Surrogate-model predictions

According to ML-predicted r²SCAN+rVV10, I4/mcm Mo5Si3(100) on Fm-3m Ag(111) has a W_sep of 2.66 J m⁻².

At the ML-predicted r²SCAN+rVV10 level, RbDyO2(10-14) covered by Ni2Si(100) (remark: this method failed a lab check: work of separation) shows a W_sep of 1.61 J m⁻².

According to ML-predicted r²SCAN+rVV10, Ni3Si(100) covered by TiAl(001) has a W_sep of 5.63 J m⁻².

According to ML-predicted r²SCAN+rVV10, Re(0001) on HfGeO4(112) (scheelite structure) (remark: this method failed a lab check: a work of adhesion's change between two substrates) has a W_sep of 2.18 J m⁻².

At the ML-predicted r²SCAN+rVV10 level, F-43m GaAs(100) on Cmce BaB2Se6(001) shows a W_sep of 0.32 J m⁻².

At the ML-predicted r²SCAN+rVV10 level, P42/mnm CrO2(100) on P4/nmm LaSF(101) (remark: this method failed a lab check: work of separation) shows a W_sep of 0.93 J m⁻².

According to ML-predicted r²SCAN+rVV10, the interface between V(110) and berlinite-structured AlPO4(10−12) (remark: this method failed a lab check: a work of adhesion's change between two substrates) has a W_sep of 1.95 J m⁻².

According to ML-predicted r²SCAN+rVV10, AuSn(0001) covered by Co2Si(001) has a W_sep of 2.83 J m⁻².